| Compound | Symmetry | Method | Result |
|---|---|---|---|
| Hf2Ta2N3 | P21/m, #11 | ML-DFT-r2SCAN | resistivity ρ at 300 K 37.8 uOhm cm |
| PdCu2Be6 (01-18) | R-3m, #166 | ML-r2SCAN+rVV10 | work function Φ 4.90 eV |
| RhCuGe2 | P4/mmm | ML-DFT-r2SCAN | formation energy -0.05 eV/atom |
| KTa2O5F | P4/mmm, #123 | ML-DFT-r2SCAN | mh* 1.98 m_e |